Estimated by a model fitted to DFT

Cmcm ZrSi2(010) on P6/mmm HfB2(11-20) was studied in estimated r²SCAN+rVV10, where its work of separation equals 4.28 J/m². Within estimated r²SCAN+rVV10, a dicobalt silicide (100) (Pnma)/cadmium sulfide (110) (F-43m) junction (remark: this method failed a lab check: work of separation) is found to have a work of separation of 2.07 J/m².